Surrogate-model predictions

Task: estimate the ML-predicted HSE06 result for the complex formed by a hydrogen interstitial defect and an iron interstitial defect in baddeleyite-type HfO2 (remark: shallow levels aren't counted).
Answer: trap level Et − Ev (+4/+3) 1.55 eV